Estimates for ideal, clean interfaces

[surrogate r²SCAN+rVV10] C15 YPt2 (100)/cubic CuCl (100) interface (remark: this method failed a lab check: work of separation): ideal work of separation = 2.73 J/m²
[surrogate r²SCAN+rVV10] Pm-3m RuAl(100) on Fm-3m NdSb(100): ideal work of separation = 3.41 J/m²
[surrogate r²SCAN+rVV10] rhombohedral Ba2NF (10-14)/tetragonal BaTiO3 (100) interface: ideal work of separation = 3.12 J/m²
[surrogate r²SCAN+rVV10] P63/mmc Pt2Si3(0001) on Cmc21 MoP2(111): ideal work of separation = 2.38 J/m²
[surrogate r²SCAN+rVV10] P63/mmc La(0001) on P-3m1 Ni2In3(10-10): ideal work of separation = 2.64 J/m²
[surrogate r²SCAN+rVV10] Ni (111)/Sr2TiO4 (001) stack (remark: this method failed a lab check: a work of adhesion's change between two substrates): ideal work of separation = 1.17 J/m²
[surrogate r²SCAN+rVV10] rhombohedral RbLaSe2 (10-14)/rhombohedral B6P (10-11) interface: ideal work of separation = 1.19 J/m²
[surrogate r²SCAN+rVV10] CrB-type TaB (111)/hexagonal AlN (11-20) interface (remark: this method failed a lab check: work of separation): ideal work of separation = 2.23 J/m²
[surrogate r²SCAN+rVV10] Im-3m V(110) on P4/mmm TiAl(001): ideal work of separation = 4.6 J/m²
[surrogate r²SCAN+rVV10] cubic FeSi (100)/tetragonal Ba2CaWO6 (110) interface: ideal work of separation = 2.16 J/m²
[surrogate r²SCAN+rVV10] α-Pa (101)/cubic Cu3Au (110) interface: ideal work of separation = 3.88 J/m²
[surrogate r²SCAN+rVV10] Fm-3m Pd(100) on Pnma BaCu2S2(101) (remark: this method failed a lab check: work of separation): ideal work of separation = 2.08 J/m²
[surrogate r²SCAN+rVV10] hexagonal WC (11-20)/cubic CoGa (110) interface: ideal work of separation = 3.89 J/m²
[surrogate r²SCAN+rVV10] CuPd (110)/La2SiO5 (100) stack (remark: this method failed a lab check: a work of adhesion's change between two substrates): ideal work of separation = 1.1 J/m²
[surrogate r²SCAN+rVV10] cubic TiW (100) [bcc (100)]/bcc Mo (100) interface: ideal work of separation = 7.14 J/m²
[surrogate r²SCAN+rVV10] fcc Pd (100)/tetragonal FePt (001) interface: ideal work of separation = 5.6 J/m²
[surrogate r²SCAN+rVV10] cubic SrF2 (111)/trigonal CaO2H2 (0001) interface: ideal work of separation = 0.42 J/m²
[surrogate r²SCAN+rVV10] hexagonal Pd2Si (10-10)/tetragonal V3B2 (100) interface: ideal work of separation = 4.24 J/m²
[surrogate r²SCAN+rVV10] orthorhombic Pd2B (110)/monoclinic BiO2 (100) interface (remark: this method failed a lab check: work of separation): ideal work of separation = 1.08 J/m²
[surrogate r²SCAN+rVV10] zinc-blende AlSb (110)/tetragonal CuGaSe2 (110) interface: ideal work of separation = 0.62 J/m²
[surrogate r²SCAN+rVV10] Be(0001) on Pt-ended PtCoO2(0001) (delafossite structure) (remark: this method has passed no lab check, and failed one on pairs that react): ideal work of separation = 6.18 J/m²
[surrogate r²SCAN+rVV10] I4/mmm K2UO4(001) on F-43m YPtSb(100): ideal work of separation = 0.42 J/m²
[surrogate r²SCAN+rVV10] tetragonal Sr2TiO4 (001)/cubic RbAu (110) interface: ideal work of separation = 0.6 J/m²
[surrogate r²SCAN+rVV10] B2 HoRh (100)/cubic V3Sb (110) interface: ideal work of separation = 4.97 J/m²
[surrogate r²SCAN+rVV10] tetragonal WSi2 (001)/monazite NdPO4 (010) interface (remark: this method failed a lab check: work of separation): ideal work of separation = 0.87 J/m²
[surrogate r²SCAN+rVV10] cubic ThN (100)/tetragonal BaHI (001) interface (remark: this method failed a lab check: work of separation): ideal work of separation = 0.41 J/m²
[surrogate r²SCAN+rVV10] Au(001) on LiNbO3(11−20) (lithium niobate structure) (remark: this method failed a lab check: a work of adhesion's change between two substrates): ideal work of separation = 0.67 J/m²
[surrogate r²SCAN+rVV10] cubic SrHg (100)/rock-salt LiF (100) interface (remark: this method failed a lab check: work of separation): ideal work of separation = 0.53 J/m²
[surrogate r²SCAN+rVV10] scheelite-type ZrGeO4 (001)/trigonal MgI2 (0001) interface: ideal work of separation = 0.32 J/m²
[surrogate r²SCAN+rVV10] tetragonal Ni3P (100)/cubic CsBr (110) interface (remark: this method failed a lab check: work of separation): ideal work of separation = 0.56 J/m²
[surrogate r²SCAN+rVV10] rhombohedral NiS (11-20)/tetragonal LaOCl (001) interface (remark: this method failed a lab check: work of separation): ideal work of separation = 0.29 J/m²
[surrogate r²SCAN+rVV10] P63/mmc Ti2AlN(0001) on P6/mmm MgB2(10-11): ideal work of separation = 4 J/m²